Pd$_{3}$Mg$_{2}$Sr (P6/mmm)
functional: ML-DFT-r2SCAN
interband ε$_{2}$ at 5 eV: 3.7

Pt$_{8}$PdRh$_{4}$ (C2/m)
functional: ML-DFT-r2SCAN
interband ε$_{2}$ at 5 eV: 4.4

In$_{2}$Au$_{5}$Ge (P-1)
functional: ML-DFT-r2SCAN
interband ε$_{2}$ at 5 eV: 4.3

AuCu$_{3}$La$_{3}$ (Imm2)
functional: ML-DFT-r2SCAN
interband ε$_{2}$ at 5 eV: 5.4

Ba$_{2}$O$_{4}$Si$_{3}$Bi (P-4m2)
functional: ML-DFT-r2SCAN
interband ε$_{2}$ at 5 eV: 3.3

RuLaGe$_{3}$ (Pm-3n)
functional: ML-DFT-r2SCAN
interband ε$_{2}$ at 5 eV: 11

Sc$_{2}$Be$_{6}$Si (C2/m)
functional: ML-DFT-r2SCAN
interband ε$_{2}$ at 5 eV: 10

zirconium monotelluride (ZrTe) (P6$_{3}$/mmc)
functional: ML-DFT-r2SCAN
interband ε$_{2}$ at 5 eV: 9

Pu4W3Se (Cmmm)
functional: ML-r2SCAN+rVV10
interband ε$_{2}$ at 5 eV: 12

Mo$_{10}$Cr (Cmmm)
functional: ML-DFT-r2SCAN
interband ε$_{2}$ at 5 eV: 19

SrLu3Pt2 (Pmc21)
functional: ML-DFT-r2SCAN
interband ε$_{2}$ at 5 eV: 7.5

Hf$_{2}$Ir$_{2}$Ba (I4/mmm)
functional: ML-DFT-r2SCAN
interband ε$_{2}$ at 5 eV: 10

AuSrLaSi$_{3}$ (Fmmm)
functional: ML-DFT-r2SCAN
interband ε$_{2}$ at 5 eV: 7.9

W$_{5}$Ti$_{2}$ (R-3m)
functional: ML-DFT-r2SCAN
interband ε$_{2}$ at 5 eV: 21

Y6Bi2SbSe3 (C2/m)
functional: ML-r2SCAN+rVV10
interband ε$_{2}$ at 5 eV: 9

Sn$_{2}$ScTiSb$_{2}$ (P4mm)
functional: ML-DFT-r2SCAN
interband ε$_{2}$ at 5 eV: 10